Properties predicted by machine learning for real and hypothetical materials:

ML-r²SCAN+rVV10 run on Ta2C(0001) (anti-CdI2 structure) with an Au(111) overlayer (remark: this method failed a lab check) finished: interfacial work of separation = 4.21 J/m²
ML-r2SCAN run on orthorhombic Y7Ir2Se2(132) slab (Imm2) finished: E_surf = 0.92 J/m²
ML-r²SCAN with hybrid band edges run on amorphous Ti2Sc2O7 on 4H-SiC (remark: a learned potential made the glass; this method failed a lab check) finished: conduction band offset (CBO, Ti2Sc2O7 minus 4H-SiC) = -0.19 eV
ML-r2SCAN run on La2PrIn2AgIr3 (P-62m) finished: formation energy from the elements = -0.64 eV per atom
ML-r2SCAN run on YNi5Te (P4/mmm) finished: formation energy from the elements = -0.12 eV per atom
ML-r2SCAN run on Na5AgP2 (P63/mmc) finished: formation energy from the elements = -0.41 eV per atom
ML-r2SCAN run on largely disordered La3Pd/a-ZrO2 stack, interfacial oxygen 2 nm⁻² (remark: a learned potential made the glass) finished: work of adhesion Wad for rigid separation = 4.55 J/m²
ML-r²SCAN+rVV10 run on R-3c InF3(01-12) covered by Cmcm InBr(010), fit 2 (remark: this method failed a lab check) finished: interfacial work of separation = 0.46 J/m²
ML-r2SCAN run on Al4C3 (R-3m) finished: directionally averaged lattice thermal conductivity κl at 300 K for a monoisotopic composition (Peierls–Boltzmann equation, r2SCAN) = 29.9 W/m·K
ML-r2SCAN run on SiGe(110) covered by IrSn2 finished: interfacial energy = 0.71 J/m²
ML-r²SCANh run on tetragonal LiCd2InS4 (I-42m) finished: estimated electronic band gap = 2.77 eV
ML-r²SCAN+rVV10 run on orthorhombic K3TaSe2O2 (Cmm2) (remark: without LO-TO splitting) finished: highest optical phonon frequency at Γ = 825 cm⁻¹
an ML model of a dielectric-dependent hybrid + SOC run on β-Sc0.25In1.75O3/β-Al0.75In0.5Ga0.75O3 on β-Al0.75In0.25GaO3(010) (remark: this method failed a lab check) finished: band offset VBM(β-Sc0.25In1.75O3) − VBM(β-Al0.75In0.5Ga0.75O3) = 0.22 eV
ML-r2SCAN run on orthorhombic Ba2GaN (Pnma), neutral Ga monovacancy, under gallium-rich conditions finished: formation energy E_f = 1.45 eV
ML-r²SCAN+rVV10 with HSE06 band edges run on C2/m NbSb2(20-1) on F-43m SiGe(110) (remark: this method failed a lab check) finished: ΦBn = 0.71 eV
ML-r2SCAN run on amorphous Hf63Mo31Si6 oxide (remark: a learned potential made the glass) finished: total dielectric constant (electronic + ionic) = 15.6
ML-r²SCAN+rVV10 with HSE06 band edges run on P3121 GaPO4(0001) on I4122 CdAs2(100) finished: band offset VBM(GaPO4) − VBM(CdAs2) = -3.52 eV
ML-r²SCAN+U run on monoclinic FrPu2F8 (C2/m) finished: bulk modulus B0 = 65 GPa
ML-r2SCAN run on monoclinic La2N2Se (C2/c) finished: estimated electronic band gap = 0.83 eV
ML-r2SCAN run on rhombohedral YNiZnAl (R3m) finished: formation energy from the elements = -0.49 eV per atom
ML-r2SCAN run on orthorhombic strontium bromate(010) slab (Fdd2) finished: E_surf = 0.30 J/m²
ML-HSE06 run on orthorhombic Mg8MnSi7N16 (Pma2) finished: estimated electronic band gap = 1.60 eV
ML-r²SCAN+rVV10 run on I4/mmm BaO2(001) covered by Pnma Ni2Ge(101) (remark: this method failed a lab check) finished: interfacial work of separation = 1.46 J/m²
ML-r²SCAN+rVV10 run on amorphous Ta2O5-ZrO2-GeO2 (molar ratio 38.9:44.4:16.7) (remark: a learned potential made the glass) finished: formation energy relative to the pure elements = -3.07 eV per atom
ML-r²SCAN+rVV10 run on Pd(110)/1L-antimonene junction finished: work of adhesion W_adh for rigid separation = 3.13 J/m²
ML-r²SCAN+rVV10 with HSE06 band edges run on monoclinic CsNaZnBr4 (P2_1/m), Ba incorporated on the Cs sublattice, in the growth limit that most favours this defect (remark: further charges may be stable) finished: defect formation enthalpy with the Fermi energy at midgap = 0.31 eV
ML-r²SCAN+rVV10 run on H13C10SN11 (P63cm) finished: hole eff. mass = 13.3 mₑ
ML-r2SCAN run on SrAl2Ge2O8 (Fm-3m), (100) surface finished: E_surf = 1.15 J/m²
an ML model of a learned potential run on amorphous SiO2-Ta2O5-TiO2 (molar ratio 48.2:17.6:34.1) finished: dens. = 4.10 g/cm3
ML-r2SCAN run on crystalline Rh3Nb/a-ZrO2 stack, interfacial oxygen 4.5 nm⁻² (remark: a learned potential made the glass) finished: work of adhesion Wad for rigid separation = 3.60 J/m²
ML-r2SCAN run on Zn8Fe4Ge6Ru10Rh5 (P1) finished: modulus of rigidity = 87 GPa
ML-RPBE run on rhombohedral Ag13Tl3(01-12) slab (R-3m) finished: RPBE adsorption energy of OH = 0.49 eV